Estimates for ideal, clean interfaces

With surrogate r2SCAN+rVV10, we obtain for a bcc Ta(111)/fcc Ag(110) junction a work per unit area to separate the interface into two free surfaces of 3.31 J/m^2.

With surrogate r2SCAN+rVV10, we obtain for a tetragonal Nb₃B₂(110)/Mn5Si3-type Y₅Si₃(101̄0) junction a work per unit area to separate the interface into two free surfaces of 4.11 J/m^2.